Estimated by a model fitted to DFT

- HfO2 (Pca21), S on O's site next to interstitial H: surrogate hybrid DFT (HSE06) pairing energy for neutral pair from neutral constituents (positive means attraction) 0.26 eV
- alpha-Al$_2$O$_3$ (R$\bar{3}$c, #167), $\mathrm{C_{i}}$–$\mathrm{Cl_{O}}$: ML-predicted hybrid DFT (HSE06) (remark: shallow levels aren't counted) (0/−) charge transition level above the VBM 4.9 eV
- 4H-CSi, vacancy-mediated As diffusion on the Si sublattice, q = -1: estimated DFT (r2SCAN) migration barrier 3.74 eV